# Neural-network predictions for possibly hypothetical materials

According to ML-hybrid DFT (HSE06), K3SnV2F9 (Pna21) has an estimated band gap of 3.2 eV.
According to ML-hybrid DFT (HSE06), Bi1 O9 Sb1 Ti3 (C2/c) has an estimated band gap of 3.3 eV.
According to ML-hybrid DFT (HSE06), Ba1 F11 In1 K2 Lu1 Na1 (Fm-3m) has an estimated band gap of 7.9 eV.
At the ML-hybrid DFT (HSE06) level, C5H16ClN2O4PNi (P-1) shows an estimated band gap of 5.0 eV.
At the ML-hybrid DFT (HSE06) level, tin germanide (Sn2Ge) (Pnna) shows an estimated band gap of 0.3 eV.
According to ML-hybrid DFT (HSE06), C16H16BrPO (P21) has an estimated band gap of 4.4 eV.
According to ML-hybrid DFT (HSE06), LaScF6 (Fm-3m) has an estimated band gap of 9.3 eV.
At the ML-hybrid DFT (HSE06) level, Nd6BiGe8O24 (C2) (remark: 4f levels left out) shows an estimated band gap of 1.2 eV.
According to ML-hybrid DFT (HSE06), tin tungsten oxide (Sn7WO16) (Cm) has an estimated band gap of 0.5 eV.
According to ML-hybrid DFT (HSE06), K4Ba3Nb15O25 (P-1) has an estimated band gap of 0.0 eV.
According to ML-hybrid DFT (HSE06), Zn6SbBrO12 (R-3) has an estimated band gap of 2.3 eV.
According to ML-hybrid DFT (HSE06), Bi6 Cu1 O16 S2 (P-1) has an estimated band gap of 3.7 eV.